These calculated values have been blurred a little, so none is exact.

For a gallium–yttrium defect pair (Ga_Zr–Y_Zr) in m-zirconia (remark: the host may rearrange around Ga_Zr–Y_Zr(0)), we find the approximate HSE06 binding energy (positive if they attract) (between neutral defects) to be 1.3 eV.
In the case of migration of the P_Si–V_Si pair in 3C-silicon carbide (charge state 0, unpaired electrons: 1), the migration barrier (in all three dimensions) from approximate HSE06 is about 4.5 eV.
Based on approximate r²SCAN (VASP, unrelaxed, k points: 4, spin orbit: False), the shift of the electron barrier for Sn for Si in plane 3 (site 3, with 4 Si as neighbours) at a contact of amorphous Mo0.33Si0.67 on Si, sample 2 is estimated at about 0.10 eV.
The transition level below conduction band (-1/-3) that approximate HSE06 assigns to interstitial N next to interstitial O in 4H-SiC (P63mc) (remark: N_i–O_i can rearrange into a lower defect; at or just beyond a band edge in HSE06) is about 0.2 eV.
The approximate HSE06 value of the binding energy (positive if they attract) (Be_Ga(-1) + Cl_O(+1) → Be_Ga–Cl_O(0)) for a beryllium–chlorine defect pair (Be_Ga–Cl_O) in beta-gallium oxide is 1.72 eV.
Approximate HSE06 puts the binding energy (positive if they attract) (between neutral defects) for a chlorine–hydrogen defect pair (Cl_O–Hᵢ) in α-alumina (R3̄c, No. 167) at 4.3 eV.
With the approximate r²SCAN (VASP, unrelaxed, k points: 2) functional, the segregation energy from the bulk for the gallium dopant replacing germanium at site 4 of atomic plane 4 (coordinated by 2 Ge and 2 Si) at the interface between Si₀.₅Ge₀.₅ and amorphous Ti₀.₅₀(Si,Ge)0.50, sample 1 works out to about -0.4 eV.
For the Sb-doped a-Pt₀.₅₀Si₀.₅₀/Si contact (sample 4, dopant on Si site 1 in plane 2, with 4 Si neighbors), the segregation energy from the bulk at the approximate HSE06+SOC level of theory is -1.05 eV.
Within the approximate HSE06 approximation, the binding energy (positive if they attract) (between neutral defects) for a chlorine–gallium defect pair (Cl_O–Ga_Zn) in ZnO (zinc oxide) takes the value -0.36 eV.
The approximate r²SCAN (VASP, on a learned potential's structure, coarse mesh) functional places the segregation energy per defect for a (101̄3) grain boundary in ruthenium with carbon filling interstice 1 and sulfur replacing the host atom at the open site at about -1.07 eV.
Property: transition level below conduction band (+1/0); system: Cl on O's site next to N on O's site in beta-Ga2O3 (C2/m); approximate HSE06 value: 2.32 eV.
